# ML estimates

Crystal & Space group & Method & Remark & Result \\
\hline
monolayer GeSe on Re(0001) & - & ML-r2SCAN+rVV10 & - & W$_{ad}$ (unrelaxed) 2.69 J/m² \\
Ta$_2$Mg$_2$O$_7$(010) & C2/m & ML-r2SCAN & - & valence band maximum below the vacuum level 7.35 eV \\
HfInTe$_3$ & C2/m & ML-r2SCAN & - & bulk modulus B 20.8 GPa \\
Ba2CaY6O12 & R-3 & ML-r2SCAN & - & effective hole mass 4.0 m_0 \\
K3AmF7 & P-43m & ML-r2SCAN & - & effective hole mass 25.2 m_0 \\
C2/m CuAl(001)/Fm$\bar{3}$m silver chloride (100) & - & ML-r2SCAN+rVV10 with HSE06 band edges & this method failed a lab check & n-type barrier height 0.76 eV \\
W$_7$RuS$_{16}$ & Amm2 & ML-r2SCAN & - & static k value 11.4 \\
Ca6FeCo2Cu3Pd4 & P4bm & ML-r2SCAN & - & predicted E$_g$ 0.00 eV \\